{"formula": "C4H8N3O3P", "sg": "P2_1, #4", "xc": "ML-r²SCAN", "electronic permittivity by r2SCAN": 2.62}